Estimated by a model fitted to DFT

[estimated r2SCAN+rVV10] film of cubic Cr₃Si(100) on hexagonal MnSb(101̄0): work of separation = 2.89 J/m²
[estimated r2SCAN+rVV10] film of rhombohedral BaGeF₆(112̄0) on monoclinic PrCuS₂(001): work of separation = 0.43 J/m²
[estimated r2SCAN+rVV10] film of cubic Pt(111) on orthorhombic MgTi₂O₅(110) (remark: this method failed a lab check: work of separation): work of separation = 1.17 J/m²
[estimated r2SCAN+rVV10] Pnma ZrPtGe(100) on I4/mcm Ni2B(101): work of separation = 4.31 J/m²
[estimated r2SCAN+rVV10] Pm-3m NbRh3(111) on P4/mmm FePt(101): work of separation = 4.65 J/m²
[estimated r2SCAN+rVV10] film of hexagonal Ti₂GaC(0001) on trigonal Pr₂O₂S(0001) (remark: this method failed a lab check: work of separation): work of separation = 2.19 J/m²
[estimated r2SCAN+rVV10] AgMg(110)/LaAlO₃(101̄4) (remark: this method failed a lab check: a work of adhesion's change between two substrates): work of separation = 1.34 J/m²
[estimated r2SCAN+rVV10] film of cubic AuZn(100) on orthorhombic TiB(001): work of separation = 3.72 J/m²
[estimated r2SCAN+rVV10] Li(110) on PdCoO2(01−11) (delafossite structure) (remark: this method has passed no lab check, and failed one on pairs that react): work of separation = 3.51 J/m²
[estimated r2SCAN+rVV10] Pm-3m ThRh3(110) on Pm-3m Ti3AlC(111): work of separation = 5.1 J/m²
[estimated r2SCAN+rVV10] film of cubic NdS(100) on tetragonal Ni₂B(101): work of separation = 2.48 J/m²
[estimated r2SCAN+rVV10] film of tetragonal TaRu(111) on tetragonal NbPd₃(112): work of separation = 4.19 J/m²
[estimated r2SCAN+rVV10] film of cubic Ir(100) on tetragonal TaP(001): work of separation = 6.27 J/m²
[estimated r2SCAN+rVV10] K(110)/Ni₂B(101) (remark: this method has passed no lab check, and failed one on pairs that react): work of separation = 1.35 J/m²
[estimated r2SCAN+rVV10] film of hexagonal Os(101̄1) on tetragonal AlInP₂(112) [zincblende (110)] (remark: this method failed a lab check: work of separation): work of separation = 3.39 J/m²
[estimated r2SCAN+rVV10] film of orthorhombic HfGe₂(010) on cubic HoTe(100): work of separation = 1.59 J/m²
[estimated r2SCAN+rVV10] film of cubic Nb₃Ge(110) on cubic Ag(111): work of separation = 2.6 J/m²
[estimated r2SCAN+rVV10] Rh(111)/N-terminated tungsten carbide-structured TaN(0001) (remark: this method has passed no lab check, and failed one on pairs that react): work of separation = 3.08 J/m²
[estimated r2SCAN+rVV10] P4/mmm MnIr(112) on R-3m AgScO2(01-12) (remark: this method failed a lab check: work of separation): work of separation = 1.84 J/m²
[estimated r2SCAN+rVV10] Fm-3m ScS(100) on P-3c1 Mg4Nb2O9(0001) (remark: this method failed a lab check: work of separation): work of separation = 0.68 J/m²
[estimated r2SCAN+rVV10] film of orthorhombic W₂C(101) on hexagonal Mg(0001): work of separation = 2.81 J/m²
[estimated r2SCAN+rVV10] film of tetragonal BaZrN₂(001) on rhombohedral KNdS₂(101̄4): work of separation = 1.08 J/m²
[estimated r2SCAN+rVV10] film of cubic CoSi₂(111) on tetragonal TaP(101): work of separation = 2.89 J/m²
[estimated r2SCAN+rVV10] film of tetragonal Sn(110) on cubic LaCd(111): work of separation = 2.46 J/m²
[estimated r2SCAN+rVV10] P-3m1 SrZn2As2(0001) on Cmm2 V2MoO8(010): work of separation = 1.08 J/m²
[estimated r2SCAN+rVV10] film of cubic NdHg(110) on orthorhombic CaBr₂(110) (remark: this method failed a lab check: work of separation): work of separation = 0.5 J/m²
[estimated r2SCAN+rVV10] film of trigonal La₂O₂S(011̄1) on orthorhombic AlGaN₂(110) [wurtzite (10-10)]: work of separation = 1.33 J/m²
[estimated r2SCAN+rVV10] P21/m Y2S3(10-1) on Pnnm CaCl2(100): work of separation = 0.65 J/m²
[estimated r2SCAN+rVV10] film of cubic HfRu(110) on hexagonal Zr(0001): work of separation = 4.11 J/m²
[estimated r2SCAN+rVV10] film of cubic Na(100) on tetragonal CsAgO(110) (remark: this method failed a lab check: work of separation): work of separation = 0.48 J/m²
[estimated r2SCAN+rVV10] film of cubic NiMnSb(110) on tetragonal Pr₂O₂Te(103) (remark: this method failed a lab check: work of separation): work of separation = 1.15 J/m²
[estimated r2SCAN+rVV10] film of tetragonal TmOI(001) on cubic NaCl(100): work of separation = 0.25 J/m²